Here we consider NaScSiO4 (P63), which has an ML-estimated refractive index of 1.72.

Here we consider Al₀.₇₈Ga₁.₂₂O₃, which has an ML-estimated refractive index of 1.91.

Here we consider BaSr₂Si₃O₉, which has an ML-estimated refractive index of 1.67.

Here we consider RbPbF3, which has an ML-estimated refractive index of 1.58.